Estimates, from a fitted model

# ML-estimated average volume per atom [Å³/atom]; ML-estimated enthalpy of formation [eV/atom]; ML-estimated thermal conductivity [W/(cm K)]
Na2TiZn2SiO7: 12.3 -2.55 0.0199
BaSn2Pd2 (I4/mmm): 24 -0.79 0.146
C9Na8Cl2N2OSb: 17.7 -0.52 0.0149
YbGeLaO5: 13.9 -3.21 0.0306
CeSbSe: 27 -1.61 0.0490
Tm2Bi2H2Se5: 23 -0.97 0.0075
Ni9Si4: 10.9 -0.48 0.265
Ba2.97Pb0.03I2O8: 18.4 -1.92 0.0111
K3Ce3CoS7: 26 -1.92 0.0126
NdO4: 13.5 -1.97 0.0221
K2MoCl5: 27 -1.75 0.0123
Ni2TmSbO6: 11.2 -2.12 0.0488
Na2S3: 22 -0.84 0.0168
AgIn3S5: 23 -0.65 0.0172
Na7GaH2C4O12F4: 11.5 -2.04 0.0135
Na2CuC: 19.1 0.11 0.0372
Zn3Sn: 18.3 0.00 0.72
Gd3NbO7: 13.6 -3.59 0.0099
NaP1.94Cl0.06H8C2NO6: 9.7 -1.24 0.0117
HfSi0.75Ge0.25O: 13.7 -1.99 0.165
LiZr6BI14: 33 -1.12 0.0074
Cs3SmFe3B12Te12I: 26 -0.33 0.0158
C9H4P2SeO (P-1): 13.1 0.06 0.0322
Li10B6Sn3 (P42/mnm): 13.1 -0.30 0.163